β-Al1.25In0.25Ga0.5O3/β-AlGa0.75In0.25O3 heterojunction, coherently strained to (010)-oriented β-AlGaO3; an ML model of a dielectric-dependent hybrid with spin–orbit coupling (remark: this method failed a lab check); electron barrier from the first layer into the second -0.14 eV
NaTaO3/CaHfO3 on LaGaO3(001); an ML model of a dielectric-dependent hybrid with spin–orbit coupling (remark: this method failed a lab check); electron barrier from the first layer into the second 2.31 eV